Estimates from a network trained on simulations (not simulated directly):

## melt-quenched amorphous silicon aluminum yttrium oxide (Al/(Si+Al+Y) = 0.36, Y/(Si+Al+Y) = 0.17)
ML-DFT (r2SCAN) results
remark: a learned potential made the glass
formation energy: -3.1 eV/atom

## Ti20P3C4N9 (space group R3m, No. 160), (11-20)-oriented surface
ML-DFT-PBEsol results
work function: 3.5 eV

## melt-quenched amorphous barium hafnium tantalum oxide (Hf/(Ba+Hf+Ta) = 0.42, Ta/(Ba+Hf+Ta) = 0.07)
ML-r2SCAN+rVV10 results
remark: a learned potential made the glass
formation energy: -3.4 eV/atom

## ScGaSiO5 (space group Cc, No. 9)
ML-DFT (r2SCAN) results
estimated band gap: 4.6 eV

## melt-quenched amorphous Si0.272C0.531N0.198:H (19 at.% H, 2.572 g/cc)
ML-r2SCAN+rVV10 results
remark: a learned potential made the glass
formation energy: -0.1 eV/atom

## W3TcGa8 (space group P4/mmm, No. 123)
ML-DFT (r2SCAN) results
bulk modulus: 166 GPa

## Tl(0001) bonded to YPO4(100)
ML-r2SCAN+rVV10 with HSE06 band edges results
electron barrier: 3.1 eV

## melt-quenched amorphous tin boron oxide (B/(Sn+B) = 0.2)
ML-DFT (r2SCAN) results
remark: a learned potential made the glass
static dielectric constant: 13